Estimates, from a fitted model

Columns: ML-estimated lattice constant a [angstroms]; ML-estimated formation enthalpy [eV per atom]; ML-estimated average volume per atom [Å³]; ML-estimated total thermal conductivity [W/(m K)]
Al11.1Fe18.9Co20.4Ni40Ir9.6 (Fm-3m) is 3.81 -0.26 12.1 33.3
Ni0.38Co1.62CrSbO6 (R3) is 6.6 -1.72 10.5 4.15
Ca$_{10}$Al$_2$BrF$_{25}$ (Fd$\bar{3}$m) is 7.8 -4.10 13.6 2.28
lithium chromium titanium sulfide LiCrTiS$_4$ (Fd$\bar{3}$m) is 9.8 -1.29 17.7 1.20
SrMnTeF (P4/nmm) is 4.28 -2.20 23 2.94
Gd-Ce compound Gd$_{0.89}$Ce$_{0.11}$ (R$\bar{3}$m) is 5.21 -0.09 33 5.8
DyPd6Ge4 (P-6m2, #187) is 7.6 -0.68 16.3 11.1
Er4.17RhMg0.83 (F-43m) is 13.9 -0.43 26 0.89